{"compound": "MnZn2", "space_group": "P63/mmc", "method": "ML-r2SCAN", "daylight through a 10 nm film [%]": 21.4}
{"compound": "Na3MnCrO8 (sodium manganese chromium oxide)", "space_group": "No. 160", "method": "ML-r2SCAN", "mean longitudinal polar phonon [meV]": 38.4}
{"compound": "BaMnSbO6", "space_group": "No. 149", "method": "ML-r2SCAN+U", "unscreened plasma energy of free electrons [eV]": 0.93}
{"compound": "La2Au2SnGe (lanthanum gold tin germanide)", "space_group": "No. 62", "method": "ML-r2SCAN", "sunlight absorbed by an opaque piece [%]": 48.4}
{"compound": "Sr7LaPt2", "space_group": "C2", "method": "ML-r2SCAN", "Poisson ratio": 0.272}
{"compound": "YSn3 on CdSe(0001)", "method": "ML-r2SCAN with HSE06 band edges", "remark": "this method failed a lab check", "hole barrier [eV]": 1.90}
{"compound": "MgBeP4O12", "space_group": "No. 15", "method": "ML-r2SCAN+U", "widest phonon gap [cm-1]": 91}
{"compound": "SrY5Al4 intermetallic", "space_group": "No. 123", "method": "ML-r2SCAN", "daylight through a 10 nm film [%]": 22.7}
{"compound": "K3Sc(BO3)2", "space_group": "No. 164", "method": "ML-r2SCAN shifted to the HSE06 gap", "birefringence at long wavelengths": 0.050}
{"compound": "Sr2GeSe3F2", "space_group": "No. 62", "method": "ML-r2SCAN", "elastic constant (C33) [GPa]": 79}
{"compound": "ScW3Mo4", "space_group": "P63/mmc", "method": "ML-r2SCAN", "bulk over shear modulus": 2.41}
{"compound": "CaC6O4N8H4", "space_group": "Pmm2", "method": "ML-r2SCAN+rVV10 shifted to the HSE06 gap", "birefringence at 589 nm": 0.40}
{"compound": "Ga2SiV12S24", "space_group": "No. 44", "method": "ML-r2SCAN", "hole mass (along c) [m_e]": 9.8}
{"compound": "Tl(0001) on YB6(111) (calcium hexaboride structure)", "method": "ML-r2SCAN+rVV10", "spacing [Å]": 2.45}
{"compound": "MgSbF7", "space_group": "Imma", "method": "ML-r2SCAN+SOC", "valence spin splitting coefficient α [eV Å]": 0.0000}
{"compound": "Mn4CuAg8Pd3F24", "space_group": "I4/mmm", "method": "ML-r2SCAN+U", "distance to the next valence band of its spin [eV]": 0.032}
{"compound": "SrSiP2", "space_group": "No. 15", "method": "ML-r2SCAN", "electron Frohlich coupling": 0.96}
{"compound": "Rb2TaOF5", "space_group": "No. 107", "method": "ML-r2SCAN+SOC", "conduction spin splitting [meV]": 0.3}
{"compound": "krieselite (Al2GeO4F2)", "system": "Mg-on-Al substitution, in the growth that favours it most", "method": "ML-r2SCAN with HSE06 band edges", "remark": "further charges may be stable", "formation energy with Fermi level at valence band top (charge -1) [eV]": 3.70}
{"compound": "Hf4ZnGe2P", "space_group": "No. 187", "method": "ML-r2SCAN", "interband ε2 (0.5 eV)": 46}
{"compound": "BaNiB2O5", "space_group": "No. 5", "method": "ML-r2SCAN", "elastic constant (C44) [GPa]": 12.9}
{"compound": "MnPd9Sn2 intermetallic", "space_group": "No. 123", "method": "ML-r2SCAN", "permittivity at 633 nm (ε2)": 28.5}
{"compound": "Li3GaSb2S6", "space_group": "No. 2", "method": "ML-r2SCAN", "longitudinal sound speed [km/s]": 3.85}
{"compound": "Ba2Ag3Zn4Al intermetallic", "space_group": "No. 115", "method": "ML-r2SCAN", "elastic constant (C33) [GPa]": 60}